Crystal & Symmetry & Theory & Real part of the dielectric function at 633 nm \\
\hline
Cu3InNbTh3Yb3 & P-6m2 & ML-r²SCAN & -9.2 \\
CaCu2In2 & C2/m & ML-r²SCAN & -9.0 \\